Estimates, from a fitted model

Columns: ML-estimated total thermal conductivity [W/(cm K)]; ML-estimated modulus of rigidity [gigapascals]; ML-estimated Debye temperature [kelvin]
CeCrSn: 0.031, 30.9, 220
Rb₃NbSe₄: 0.0079, 6.7, 140
Nb4GeTe4: 0.012, 32.7, 230
RbFeAs₂O₇: 0.030, 31.9, 370
Ge₈Pd₁₁: 0.13, 41.6, 270
Er₂Yb₂Tm₂Ge₆O₂₁: 0.034, 60, 430
AgFe₂Cl₃: 0.013, 12.2, 190
SrScSb: 0.029, 30.7, 260